Surrogate-model predictions

| formula | symmetry | case | theory | result |
|---|---|---|---|---|
| tetragonal SrTiO3 | I4/mcm | Hf on Ti's site next to Na on Ti's site | ML-HSE06 | binding energy (positive if they attract) (Hf_Ti(0) + Na_Ti(-1) → Hf_Ti–Na_Ti(-1)) -0.05 eV |
| sinoite (disilicon dinitride oxide) | - | As–vacancy complex (As_Si–V_O) | ML-HSE06 | binding energy (positive if they attract) (As_Si(-1) + v_O(-1) → As_Si–v_O(-2)) 1.85 eV |
| monoclinic hafnium dioxide | - | Si–Ni complex (Si_Hf–Ni_i) | ML-estimated HSE06 | binding energy (positive if they attract) (Si_Hf(-1) + Ni_i(0) → Si_Hf–Ni_i(-1)) 1.34 eV |
| 4H-carborundum | P63mc, No. 186 | Te–O complex (Te_C–O_i) | estimated HSE06 | binding energy (positive if they attract) (Te_C(+2) + O_i(0) → Te_C–O_i(+2)) 0.11 eV |
| 2H-tungsten(IV) selenide | P63/mmc, No. 194 | Li–Si complex (Li_W–Si_W) | ML-HSE06 | binding energy (positive if they attract) (Fermi level at the valence band's top) 0.85 eV |
| beta-Ga2O3 | C2/m | Mo on Ga's site next to interstitial Ni | ML-HSE06 | binding energy (positive if they attract) (Mo_Ga(+2) + Ni_i(+2) → Mo_Ga–Ni_i(+4)) -1.48 eV |
| sapphire (aluminium oxide) | - | In–N complex (In_Al–N_O) | ML-HSE06 | binding energy (positive if they attract) (In_Al(0) + N_O(+3) → In_Al–N_O(+3)) 0.27 eV |
| HfZrO4 | Pc | Hf on Zr's site next to Sc on Hf's site, an ordered alloy | ML-HSE06 | binding energy (positive if they attract) (Fermi level at the host's own trapped hole's level) 0.12 eV |
| quartz-type germanium oxide | - | Lu–vacancy complex (Lu_Ge–V_Ge) | ML-estimated HSE06 | binding energy (positive if they attract) (Lu_Ge(-1) + v_Ge(-2) → Lu_Ge–v_Ge(-3)) 0.62 eV |
| diamond cubic elemental silicon | Fd-3m, No. 227 | S–F complex (S_Si–F_i) | ML-estimated HSE06 | binding energy (positive if they attract) (between neutral defects) 1.86 eV |
| cubic indium sesquioxide | - | Ge–Te complex (Ge_In–Te_O) | ML-estimated HSE06 | binding energy (positive if they attract) (between neutral defects) 0.61 eV |
| hafnon (hafnium orthosilicate) | - | Cd–Mg complex (Cd_Si–Mg_Si) | surrogate HSE06 | binding energy (positive if they attract) (Cd_Si(+1) + Mg_Si(+1) → Cd_Si–Mg_Si(+2)) 0.62 eV |
| 2H-molybdenum(IV) sulfide | P63/mmc, No. 194 | As–Ti complex (As_S–Ti_Mo) | ML-estimated HSE06 | binding energy (positive if they attract) (As_S(0) + Ti_Mo(0) → As_S–Ti_Mo(0)) 0.43 eV |
| beta-trisilicon tetranitride | P63/m, No. 176 | Re–H complex (Re_Si–H_i) | ML-HSE06 | binding energy (positive if they attract) (Re_Si(-1) + H_i(-1) → Re_Si–H_i(-2)) 0.68 eV |
| ZB indium(III) phosphide | - | Mo–Se complex (Mo_In–Se_P) | ML-HSE06 | binding energy (positive if they attract) (Mo_In(+1) + Se_P(+1) → Mo_In–Se_P(+2)) -0.09 eV |
| wurtzite ZnO | P63mc | Mo on Zn's site next to interstitial Zn | ML-HSE06 | binding energy (positive if they attract) (Mo_Zn(+3) + Zn_i(+2) → Mo_Zn–Zn_i(+5)) -2.39 eV |